About these data: all values are estimated by a machine-learned model of the named method and are neither calculated nor measured. Some random noise has been added.

The separation energy per unit area (after relaxation, impurity kept on the side that minimizes the energy) that ML-r2SCAN assigns to rutile-type RuO2(100) covered first with 4.8 atoms/nm² of Zr and then with Pd(001) (remark: not checked against measurements) is about 1.5 J/m2.
The entry for an interstitial Cu atom and one Na atom in place of a host Ge atom on neighbouring sites in SiGe records the ML-HSE06 binding energy (drop in energy from two distant neutral defects to one neutral pair) as 2.34 eV.
For reference, the ML-r2SCAN interfacial segregation energy for a single Sb atom replacing Si at the interface that Si(111) forms with BeAu (relaxed from COD 1510595) (remark: an idealized interface) is -0.52 eV.
ML-HSE06 association energy (energy released on pairing, with all species neutral) for Ba on the La sublattice and the C_O substitutional defect side by side in hexagonal La2O3: about -0.6 eV.
Estimated dopant segregation energy (positive if the dopant prefers the semiconductor interior to every interface site) for substitutional Bi sitting between the Pt2Si (ThH2 type) film and the Si(110) surface (remark: an idealized interface) (ML-r2SCAN): -1.35 eV.
The table lists the ML-HSE06 association energy (energy released on pairing, with all species neutral) for the Hf-on-Al substitution and interstitial Zn on neighbouring sites in α-Al2O3 as -0.18 eV.
Here the interfacial segregation energy (energy at the preferred interface site, taking the semiconductor interior as zero) for the Ru2Si/Ge(110) interface with the Bi-on-Ge substitution (remark: an idealized interface) is given by ML-r2SCAN as -1.80 eV.
For reference, the ML-HSE06 total binding energy (fully separated minus clustered, neutral charge states throughout) for a vacancy whose nearest neighbours include two P and two Ga in Ge (Fd-3m) is 3.77 eV.
Q: What is the ML-HSE06 complex binding energy (sum of the two neutral formation energies minus that of the neutral pair) for SiC (P63mc) containing N occupying one C site and Co occupying one Si site as nearest neighbours? A: 3.27 eV.
Turning to substitutional B on the Si site and an interstitial Hf atom in adjacent positions in the Si (Fd-3m) lattice (remark: all defects neutral), the ML-HSE06 defect-pair binding energy amounts to 2.0 eV.
Property: total vacancy-dopant binding energy; system: a monovacancy with two Be and one Sb substituted in its first shell in Ge (remark: all defects neutral); ML-HSE06 value: 3.2 eV.
